Machine-learning estimates for known or invented materials (not first-principles results).

Compound	Space group	Method	Result
ScSi3	Cmcm	ML-r2SCAN meta-GGA	Drude plasma energy ħΩ_p 5.2 eV
InPtHo	P-62m	ML-r2SCAN meta-GGA	r2SCAN plasma frequency 3.9 eV
Hf4C3S	Cm	ML-r2SCAN meta-GGA	Drude plasma energy ħΩ_p 3.6 eV
Ni9ZrLa2	R-3m	ML-r2SCAN meta-GGA	Drude plasma energy ħΩ_p 2.5 eV
CoPt5	P4/mmm	ML-r2SCAN meta-GGA	Drude plasma energy ħΩ_p 6.8 eV
Ta2Zr7N9	Fm-3m	ML-r2SCAN meta-GGA	Drude plasma energy ħΩ_p 7.2 eV
Al2Cu4VMn	P4/mmm	ML-r2SCAN meta-GGA	Drude plasma energy ħΩ_p 3.7 eV
PdMnTe6	R-3	ML-r2SCAN+rVV10	Drude plasma energy ħΩ_p 3.6 eV